MoCr₂Hf (P4mm, No. 99) by ML-r²SCAN → ε″ (interband, 0.5 eV) 39.2
Bi₆PtO₈(PO₄)₂ (C2, No. 5) by ML-r²SCAN → P-wave velocity V_P 3.67 km/s